Estimates from a network trained on simulations for possibly hypothetical materials

## hexagonal La₃AuSnS₇ (P6₃)
ML-r2SCAN results
electron effective mass m*: 1.21 m0

## tetragonal HfO(SO₄) (P4̄n2)
ML-HSE06 with spin-orbit coupling where it matters, over all directions results
electron effective mass m*: 1.45 m0

## orthorhombic Ge₁₃P₆H₃₀C₁₃O₄ (Imma)
ML-r2SCAN+rVV10 results
electron effective mass m*: 1.22 m0

## cubic Cd(IO₄)₂ (Pa3̄), carriers: electrons
ML-HSE06 with spin-orbit coupling where it matters, over all directions results
electron effective mass m*: 0.45 m0

## Gd2Ho4C3F6 (P-3m1)
ML-r2SCAN results
electron effective mass m*: 0.50 m0

## orthorhombic C₁₄H₂₀CaO₂ (Fdd2)
ML-r2SCAN results
electron effective mass m*: 5.3 m0

## tetragonal BaSnN₂ (I4̄2d)
ML-r2SCAN results
electron effective mass m*: 0.244 m0

## monoclinic SrNdO₂I (P2₁/m)
ML-r2SCAN+rVV10 results
electron effective mass m*: 0.62 m0